Task: estimate the ML-r2SCAN+rVV10 result for the (201) surface of Ca2SnS4 (Cmmm).
Answer: VBM depth below vacuum 5.68 eV

Q: What does ML-r2SCAN with hybrid band edges give for amorphous Y0.8La0.2O1.5/4H-SiC (remark: a learned potential made the glass; this method failed a lab check)?
A: The electron barrier from 4H-SiC into Y0.8La0.2O1.5 is -0.10 eV.

Task: estimate the ML-r2SCAN with HSE06 band edges result for Ge (111) contacted by SrVO3 (remark: this method failed a lab check).
Answer: E_c − E_F at the interface 0.41 eV

Q: What does ML-r2SCAN+rVV10 give for Mg3Al3GaSb4Te3 (R3, #146)?
A: The bulk modulus B is 47.5 GPa.

Q: What does ML-r²SCAN give for a-Ni79P4N17 (at.%) (remark: a learned potential made the glass)?
A: The mass density (ρ) is 8.04 g cm⁻³.

Task: estimate the ML-r²SCAN result for MgGaF5 (011) (P212121, #19).
Answer: VBM depth below vacuum 9.72 eV

Task: estimate the ML-r²SCAN result for Mo70Ta18Co12 metallic glass (at.%) (remark: a learned potential made the glass).
Answer: mass density (ρ) 11.26 g cm⁻³

Q: What does ML-r2SCAN+rVV10 with HSE06 band edges give for Cu (111) deposited on MgO (001) (rock salt type)?
A: The E_c − E_F at the interface is 3.74 eV.